Machine-learning estimates, not calculations

trigonal Ta₂C(011̄1) on a rhombohedral Ca₂Pt₃O₈(0001) substrate was studied in ML-predicted r2SCAN+rVV10 (remark: this method failed a lab check: work of separation), where its work of separation equals 4.09 J/m2. orthorhombic ScSi(001) on a tetragonal Zr₅Te₄(110) substrate was studied in ML-predicted r2SCAN+rVV10, where its work of separation equals 1.28 J/m2. Within ML-predicted r2SCAN+rVV10, hexagonal Pd₂Ge(112̄1) on an orthorhombic Hf₃AlN(001) substrate is found to have a work of separation of 3.38 J/m2. Pnnm PtGe2(110) on Pm-3m PdCu3(110) was studied in ML-predicted r2SCAN+rVV10, where its work of separation equals 2.84 J/m2. hexagonal Ru(101̄0) on a cubic YPt₃(100) substrate was studied in ML-predicted r2SCAN+rVV10, where its work of separation equals 4.58 J/m2. Within ML-predicted r2SCAN+rVV10, orthorhombic SrRuO₃(010) on a C15 YRh₂(100) substrate is found to have a work of separation of 3.53 J/m2. Within ML-predicted r2SCAN+rVV10, bcc Ta(100) on a rock-salt LuN(100) substrate (remark: this method failed a lab check: work of separation) is found to have a work of separation of 4.08 J/m2. Within ML-predicted r2SCAN+rVV10, hexagonal CaP(101̄0) on a cubic SrO(100) substrate is found to have a work of separation of 0.85 J/m2. Fd-3m LaMg2(110) on F-43m ScPdSb(100) was studied in ML-predicted r2SCAN+rVV10 (remark: this method failed a lab check: work of separation), where its work of separation equals 1.84 J/m2. Within ML-predicted r2SCAN+rVV10, hexagonal Tm(0001) on a cubic TiC(100) substrate is found to have a work of separation of 3.05 J/m2. tetragonal Pd₄Se(100) on a cubic KZnF₃(110) substrate was studied in ML-predicted r2SCAN+rVV10 (remark: this method failed a lab check: work of separation), where its work of separation equals 0.63 J/m2. orthorhombic FeAl₃Si₂(001) on a bcc Li(100) substrate was studied in ML-predicted r2SCAN+rVV10, where its work of separation equals 2.06 J/m2. Within ML-predicted r2SCAN+rVV10, P42/nmc Nb4O5(201) on Fm-3m La(111) is found to have a work of separation of 2.14 J/m2. R-3c Ni3C(01-12) on Pm-3m Pd3Sn(111) was studied in ML-predicted r2SCAN+rVV10, where its work of separation equals 3.36 J/m2. Ca(111) on Pd2Si(10−11) (Fe2P structure) was studied in ML-predicted r2SCAN+rVV10 (remark: this method has passed no lab check, and failed one on pairs that react), where its work of separation equals 2.57 J/m2. Within ML-predicted r2SCAN+rVV10, rhombohedral MoB₂(101̄1) on a rhombohedral NaErS₂(0001) substrate (remark: this method failed a lab check: work of separation) is found to have a work of separation of 1.12 J/m2. Within ML-predicted r2SCAN+rVV10, hexagonal V₂AlC(101̄0) on a fluorite-type PtIn₂(110) substrate is found to have a work of separation of 1.7 J/m2. AlB2-type YSi₂(101̄1) on an InSe(0001) [P6₃/mmc] substrate was studied in ML-predicted r2SCAN+rVV10 (remark: this method failed a lab check: work of separation), where its work of separation equals 0.33 J/m2. P6/mmm HfB2(0001) on I4/mmm In(101) was studied in ML-predicted r2SCAN+rVV10, where its work of separation equals 3.02 J/m2. Within ML-predicted r2SCAN+rVV10, cubic Li₂AgSb(100) on a cubic Ge(100) substrate is found to have a work of separation of 1.31 J/m2. orthorhombic Nb₂C(201) on a hexagonal Hf₅Ge₃(101̄1) substrate was studied in ML-predicted r2SCAN+rVV10, where its work of separation equals 4.11 J/m2. Pnma ZrGe(110) on Cmcm ZrSi2(021) was studied in ML-predicted r2SCAN+rVV10, where its work of separation equals 2.42 J/m2. Within ML-predicted r2SCAN+rVV10, cubic HfW₂(111) on a rhombohedral TlSbTe₂(011̄2) substrate (remark: this method failed a lab check: work of separation) is found to have a work of separation of 2.95 J/m2. P6/mmm CoSn(10-10) on Fd-3m Ge(100) was studied in ML-predicted r2SCAN+rVV10 (remark: this method failed a lab check: work of separation), where its work of separation equals 2.91 J/m2.